a-Co–Ga–Fe–B (84 at.% Co, 7 at.% Ga, 4 at.% Fe and 5 at.% B) by ML-r2SCAN (remark: a learned potential made the glass) → ρ 8.7 g/cm^3
non-crystalline AlCaOx (Al:Ca = 58:42) by ML-r2SCAN+rVV10 (remark: a learned potential made the glass) → ρ 2.9 g/cm^3
non-crystalline ZnGeHfOx (Zn:Ge:Hf = 67:24:9) by ML-r2SCAN+rVV10 (remark: a learned potential made the glass) → ρ 5.7 g/cm^3
amorphous Si52La25Zr23 oxynitride with 40% N by ML-r2SCAN+rVV10 (remark: a learned potential made the glass) → ρ 4.5 g/cm^3